Machine-learning estimates, not calculations

Compound; Space group; Case; Theory; Result
4H-SiC; P63mc; N(i)-Al(Si) complex; estimated DFT-HSE06; binding energy (positive if they attract) (Fermi level at mid-gap) 0.42 eV
wurtzite GaN; -; Si(Ga)-Ni(Ga) complex; surrogate DFT-HSE06; binding energy (positive if they attract) (Fermi level at the conduction band's bottom) 0.46 eV
monoclinic HfO2; P21/c; F(i)-As(O) complex; surrogate DFT-HSE06; binding energy (positive if they attract) (As_O(+1) + F_i(-1) → As_O–F_i(0)) 1.64 eV
alpha-Al2O3; R-3c; Ca on Al's site next to P on O's site; ML-DFT-HSE06; binding energy (positive if they attract) (Ca_Al(0) + P_O(+3) → Ca_Al–P_O(+3)) 3.3 eV
monoclinic ordered Hf0.5Zr0.5O2; Pc; O(Hf)-La(Zr) complex, chemically ordered alloy; estimated DFT-HSE06; binding energy (positive if they attract) (between neutral defects) 1.75 eV
C; Fd-3m; In on C's site next to Sn on C's site; surrogate DFT-HSE06; binding energy (positive if they attract) (Fermi level at the conduction band's bottom) -2.12 eV
monoclinic InGaZnO4; P2/m; La(Zn)-Ge(Ga) complex, chemically ordered alloy; ML-estimated DFT-HSE06; binding energy (positive if they attract) (between neutral defects) -0.24 eV
monoclinic ZrO2; P21/c; Mg(Zr)-Ca(Zr) complex; ML-DFT-HSE06; binding energy (positive if they attract) (Ca_Zr(-2) + Mg_Zr(-2) → Ca_Zr–Mg_Zr(-4)) -0.58 eV